Cd$_{4}$TeSe$_{3}$ [Pmm2], $\mathrm{Pr_{Cd}}$ center; ML-r²SCAN+rVV10 with HSE06 band edges (remark: further charges may be stable; 4f levels left out); transition level above valence band (+1/0): 1.24 eV
TaMgLaSrO$_{6}$ [Pc], $\mathrm{N_{O}}$ center; ML-r²SCAN with HSE06 band edges (remark: further charges may be stable); transition level above valence band (+1/0): 1.75 eV
WS$_{2}$ (tungsten(IV) sulfide) [P6$_{3}$/mmc], $\mathrm{Mn_{W}}$ center; ML-r²SCAN+rVV10 with HSE06 band edges (remark: further charges may be stable); transition level above valence band (+1/0): 0.15 eV
SmYSiNiO6 [I41/acd], N on O's site; ML-HSE (remark: further charges may be stable; 4f levels left out); transition level above valence band (+1/0): 1.11 eV
InCuSiS$_{4}$ [I-4], $\mathrm{Zr_{In}}$ center; ML-DD-RSH-CAM (remark: further charges may be stable); transition level above valence band (+1/0): 2.43 eV
Sr$_{2}$TiO$_{4}$ (distrontium titanate) [I4/mmm], $\mathrm{H_{i}}$ center; ML-HSE (remark: further charges may be stable); transition level above valence band (+1/0): 3.45 eV
Mg$_{3}$Rb$_{2}$SiAs$_{4}$ [C222], $\mathrm{Va_{Si}}$ center; ML-DD-RSH-CAM (remark: further charges may be stable); transition level above valence band (+1/0): 0.92 eV
NbAg$_{3}$S$_{4}$ [P-43m], $\mathrm{Va_{S}}$ center; ML-r²SCAN with HSE06 band edges (remark: further charges may be stable); transition level above valence band (+1/0): 0.09 eV
BiMgBa$_{2}$Sb [Cmc2$_{1}$], $\mathrm{La_{Ba}}$ center; ML-DD-RSH-CAM (remark: further charges may be stable); transition level above valence band (+1/0): 1.24 eV
Zn$_{2}$SeS [P-4m2], $\mathrm{Al_{Zn}}$ center; ML-r²SCAN with HSE06 band edges (remark: further charges may be stable); transition level above valence band (+1/0): 2.72 eV
MoO3 [P21/m], interstitial H; ML-HSE (remark: further charges may be stable); transition level above valence band (+1/0): 2.44 eV
In2AsP [R3m], O on P's site; ML-DD-RSH-CAM (remark: further charges may be stable); transition level above valence band (+1/0): 0.83 eV
BiSbTe$_{3}$ [R3m], $\mathrm{Cu_{i}}$ center; ML-DD-RSH-CAM (remark: further charges may be stable); transition level above valence band (+1/0): 0.57 eV
Cu3VTe4 [P-43m], Zn on Te's site; ML-r²SCAN+rVV10 with HSE06 band edges (remark: further charges may be stable); transition level above valence band (+1/0): 0.44 eV
TcGa2Sn [P-421m], Sn vacancy; ML-r²SCAN with HSE06 band edges (remark: further charges may be stable); transition level above valence band (+1/0): 0.28 eV
Sn$_{2}$InNaSb$_{4}$ [I-4], $\mathrm{Sb_{In}}$ center; ML-DD-RSH-CAM (remark: further charges may be stable); transition level above valence band (+1/0): 0.38 eV